Neural-network predictions for real and hypothetical materials (not calculations).

Ac4GeN3 (P21/m) by ML-DFT (r2SCAN) => bulk modulus 71 GPa
BaV4Sb12 (Im-3) by ML-DFT (PBEsol) => bulk modulus 76 GPa
Ra6MgS5 (Pmm2) by ML-r2SCAN+rVV10 => bulk modulus 32 GPa
Sr3Te2S (R-3m) by ML-r2SCAN+rVV10 => bulk modulus 40 GPa
Sn3Ta7O20 (C2/c) by ML-DFT (r2SCAN) => bulk modulus 138 GPa
TcRhSi3 (Pbcn) by ML-DFT (PBEsol) => bulk modulus 211 GPa
YNiInAl3 (R3m) by ML-DFT (r2SCAN) => bulk modulus 96 GPa
Ra4La5NiGe3O3 (P-3m1) by ML-DFT (r2SCAN) => bulk modulus 51 GPa
MgV4Sn3F20 (Cm) by ML-r2SCAN+U => bulk modulus 32 GPa
Mg9Sc3Zn2Fe2Ag2 (C2/m) by ML-DFT (r2SCAN) => bulk modulus 58 GPa
ordered Sr1.5Ca1.5MgPt3 (I4mm) by ML-DFT (r2SCAN) => bulk modulus 59 GPa
Ti6Ru5Rh (Immm) by ML-DFT (r2SCAN) => bulk modulus 231 GPa